# Estimates from a network trained on simulations for materials that may not exist (not calculations)

Task: estimate the ML-r²SCAN with HSE06 band edges result for a Cr3Si contact to Ga2AsSb(110) (remark: this method failed a lab check).
Answer: electron injection barrier 0.0 eV

Task: estimate the ML-r²SCAN with HSE06 band edges result for an O-for-As substitution (O(As)) in CaHf5TiTaCo7Sb7As (R3m) (remark: further charges may be stable).
Answer: E(+/0) - E_VBM 0.5 eV

Task: estimate the ML-r²SCAN+rVV10 result for Mg2O2(SeO3) (C2/c) (remark: without LO-TO splitting).
Answer: highest phonon wavenumber at q = 0 (without LO–TO splitting) 928 cm^-1

Q: What does ML-r2SCAN meta-GGA give for Mg2TaN3 (Ccc2)?
A: The r2SCAN-calculated ε_inf is 4.9.